Machine-learning estimates for materials that may not exist (not simulated directly).

We ran ML-r²SCAN+U on SrCa7Mn7TiO23 (C2/m, #12) and found that its formation enthalpy is -2.67 eV per atom.